crystal & symmetry & system & theory & remark & result \\
\hline
Hf5Si4(1 1 0) slab & No. 92 & - & ML-r²SCAN & - & work function 4.38 eV \\
Lu3MgCo2 & No. 123 & - & ML-r²SCAN & - & formation energy -0.19 eV per atom \\
ZrIr3/In2AsP (001) & - & - & ML-r2SCAN with HSE06 band edges & this method failed a lab check & electron barrier -0.01 eV \\
Cmc21 BaZnF4(010) on F-43m ZnSe(110) & - & - & ML-r2SCAN+rVV10 with HSE06 band edges & - & valence offset (film less substrate) -4.08 eV \\
Ba2Ge2Se5 & Pnma & (001) surface, from the bulk band edges & ML-HSE & - & ionization energy 5.13 eV \\
Ga3O3(AsO4) & No. 160 & - & ML-r²SCAN & - & predicted band gap 3.47 eV \\
Li6Cd5SnSb4 & No. 1 & - & ML-r2SCAN+rVV10 & - & bulk modulus 42.2 GPa \\
Na2Si2O5 & P21/c & - & ML-r²SCAN & - & formation energy -2.73 eV per atom \\
a-Hf11Se37Te52 & - & - & ML-r2SCAN+rVV10 & a learned potential made the glass & density 5.64 g/cm³ \\
RbCuBi2O4(10-14) slab & No. 166 & - & ML-r²SCAN & - & ionization energy 3.73 eV \\
chalcopyrite CuBS2 & - & - & ML-HSE06, on the structure from r2SCAN+rVV10 & - & electronic permittivity in HSE06 7.02 \\
Sr2Zn4GaSi3 & No. 115 & - & ML-r²SCAN & - & plasma frequency 4.42 eV \\